Output of a DFT surrogate for real and hypothetical materials (not first-principles results).

We ran ML-r²SCAN on Sc2Co2Si2C in C2/m and found that its resistivity times mean free path along worst axis is 24.6 ×10⁻¹⁶ Ω m².

We ran ML-r²SCAN on Co1 Ni1 Rh6 in C2/m, no. 12 and found that its resistivity times mean free path along worst axis is 11.1 ×10⁻¹⁶ Ω m².

When Sc1 Sr1 W6 in C2/m, no. 12 is calculated with ML-r²SCAN, the resistivity times mean free path along worst axis is 41.8 ×10⁻¹⁶ Ω m².

We ran ML-r²SCAN on H2 N1 Rh2 Tb1 in I4/mmm, no. 139 and found that its resistivity times mean free path along worst axis is 24.3 ×10⁻¹⁶ Ω m².

We ran ML-r²SCAN on Ga1 Nb1 Ni1 Zn1 in Pmmm, no. 47 and found that its resistivity times mean free path along worst axis is 14.7 ×10⁻¹⁶ Ω m².

When Mn2 Pd1 Y1 in Cmcm, no. 63 is calculated with ML-r²SCAN, the resistivity times mean free path along worst axis is 33.6 ×10⁻¹⁶ Ω m².

When Ta2GaC in P63/mmc is calculated with ML-r²SCAN, the resistivity times mean free path along worst axis is 32.3 ×10⁻¹⁶ Ω m².

When Al3 Ge1 Rh4 Y2 in P-4m2, no. 115 is calculated with ML-r²SCAN, the resistivity times mean free path along worst axis is 24.8 ×10⁻¹⁶ Ω m².

When Al8 Au3 Ga1 Sc1 Ti3 in P4/mmm, no. 123 is calculated with ML-r²SCAN, the resistivity times mean free path along worst axis is 34.0 ×10⁻¹⁶ Ω m².

When As7 Bi37 Pt21 Rh1 in P31m, no. 157 is calculated with ML-r2SCAN+rVV10, the resistivity times mean free path along worst axis is 35.0 ×10⁻¹⁶ Ω m².

We ran ML-r²SCAN on Ni8Al2Bi in P4/nmm and found that its resistivity times mean free path along worst axis is 22.9 ×10⁻¹⁶ Ω m².

We ran ML-r²SCAN on Ag24 Pd1 Pt3 Ti8 in Cm, no. 8 and found that its resistivity times mean free path along worst axis is 41.8 ×10⁻¹⁶ Ω m².

We ran ML-r²SCAN on Bi1 C1 Sc1 Ta1 in P-6m2, no. 187 and found that its resistivity times mean free path along worst axis is 46.4 ×10⁻¹⁶ Ω m².

When Au2 Ba1 Ga6 in P6/mmm, no. 191 is calculated with ML-r²SCAN, the resistivity times mean free path along worst axis is 20.8 ×10⁻¹⁶ Ω m².

When Bi3 Rh1 Ti1 in Cmmm, no. 65 is calculated with ML-r2SCAN+rVV10, the resistivity times mean free path along worst axis is 52 ×10⁻¹⁶ Ω m².

We ran ML-r²SCAN on Co1 La1 Ru1 V1 in Pmmm, no. 47 and found that its resistivity times mean free path along worst axis is 25.2 ×10⁻¹⁶ Ω m².

We ran ML-r²SCAN on Ga5 P2 Sn5 Tl2 in P4/mmm, no. 123 and found that its resistivity times mean free path along worst axis is 62 ×10⁻¹⁶ Ω m².

We ran ML-r²SCAN on C1 Ge1 Ta1 Ti1 in P63mc, no. 186 and found that its resistivity times mean free path along worst axis is 16.8 ×10⁻¹⁶ Ω m².

We ran ML-r²SCAN on Au2 Bi1 Ru3 in Cmmm, no. 65 and found that its resistivity times mean free path along worst axis is 26.4 ×10⁻¹⁶ Ω m².

We ran ML-r2SCAN+rVV10 on Au1 Mg2 Te1 in Cmcm, no. 63 and found that its resistivity times mean free path along worst axis is 145 ×10⁻¹⁶ Ω m².

When Ba4 Co2 Hf3 in P2/m, no. 10 is calculated with ML-r²SCAN, the resistivity times mean free path along worst axis is 104 ×10⁻¹⁶ Ω m².

We ran ML-r²SCAN on Ca2 Ga2 Pd1 in C2/m, no. 12 and found that its resistivity times mean free path along worst axis is 41.7 ×10⁻¹⁶ Ω m².

We ran ML-r²SCAN on Y6Fe2SnPd2S7 in P4/mmm and found that its resistivity times mean free path along worst axis is 227 ×10⁻¹⁶ Ω m².

When Fe1 Ti2 in Cmcm, no. 63 is calculated with ML-r²SCAN, the resistivity times mean free path along worst axis is 24.4 ×10⁻¹⁶ Ω m².